# Surrogate-model predictions

1. Ca₇Ga₃O₂ [Cmmm]: ML-r²SCAN bulk modulus 53 GPa
2. Nb₂Pa(001) slab [I4/mmm]: ML-r²SCAN surface formation energy 1.85 J m-2
3. BaSe(100) (Fm-3m)/SnO₂(100) (P4₂/mnm) junction: ML-r²SCAN+rVV10 with HSE06 band edges band offset VBM(BaSe) − VBM(SnO₂) 2.52 eV
4. In₀.₃₇₅Ga₀.₆₂₅As₀.₄₃₇₅Sb₀.₅₆₂₅/AlSb₀.₆₈₇₅As₀.₃₁₂₅ interface, strained to GaSb (110): ML-HSE06 with spin–orbit coupling (remark: this method failed a lab check) band offset VBM(In₀.₃₇₅Ga₀.₆₂₅As₀.₄₃₇₅Sb₀.₅₆₂₅) − VBM(AlAs₀.₃₁₂₅Sb₀.₆₈₇₅) 0.33 eV